Estimates, from a fitted model

# ML-estimated Youngs modulus [GPa]; ML-estimated Debye temperature Θ_D [K]; ML-estimated energy of formation [eV/atom]
Zr$_{3}$Mn$_{2}$In$_{6}$ 130 271 -0.36
BiO (Fm$\bar{3}$m, #225) 82 186 -0.98
Ni$_{2}$Bi$_{6}$Sb$_{4}$O$_{21}$ 154 352 -1.42
Nb$_{3}$In$_{0.018}$Sn$_{0.882}$ 111 230 -0.16
Yb$_{2}$SrY$_{2}$O$_{7}$ 183 436 -3.75
Fe$_{3.4}$Ge$_{0.6}$N$_{0.95}$ 191 405 -0.11
Nb$_{0.88}$Hf$_{0.12}$C$_{0.964}$ (Fm$\bar{3}$m, #225) 481 739 -0.76
Yb$_{2}$Zr$_{2}$Se$_{0.08}$O$_{6.92}$ 237 496 -3.74